Machine-learning estimates, not calculations

With ML-r2SCAN+rVV10, we obtain for Li(110) on TiAl-ended Ti3AlC(111) (antiperovskite structure) (remark: this method has passed no lab check, and failed one on pairs that react) a work of separation of 1.8 J/m².
Calculations on P63/mmc Re(10-10) on Pm-3m BaSnO3(110) with ML-r2SCAN+rVV10 (remark: this method failed a lab check: work of separation) yield a work of separation of 2.4 J/m².
Calculations on P63/mmc MoSe2(0001) on P21/c Bi2O3(010) with ML-r2SCAN+rVV10 yield a work of separation of 0.2 J/m².
Calculations on Fm-3m Co2FeAl(100) on C2/m CoGe(001) with ML-r2SCAN+rVV10 yield a work of separation of 4 J/m².
Calculations on a V8N(100)/Bi2Te3(0001) junction with ML-r2SCAN+rVV10 (remark: this method failed a lab check: work of separation) yield a work of separation of 2.3 J/m².
Calculations on a CuAu(001)/FeRh(111) junction with ML-r2SCAN+rVV10 yield a work of separation of 3.5 J/m².
Calculations on a BeSiN2(100)/Li2PdO2(001) junction with ML-r2SCAN+rVV10 yield a work of separation of 1.6 J/m².
Calculations on a Ti5Si4(101)/KO(010) junction with ML-r2SCAN+rVV10 (remark: this method failed a lab check: work of separation) yield a work of separation of 0.7 J/m².
With ML-r2SCAN+rVV10, we obtain for a VTc(100)/Ti3SiC2(10-12) junction a work of separation of 4.8 J/m².
Calculations on I-42d AgGaSe2(110) on R-3m CdCl2(0001) with ML-r2SCAN+rVV10 yield a work of separation of 0.2 J/m².
With ML-r2SCAN+rVV10, we obtain for Ce(111) on a baddeleyite-type HfO2(111) substrate (remark: this method failed a lab check: a work of adhesion's change between two substrates) a work of separation of 1.9 J/m².
With ML-r2SCAN+rVV10, we obtain for a NiSi(001)/PtCoO2(11-20) junction a work of separation of 3.1 J/m².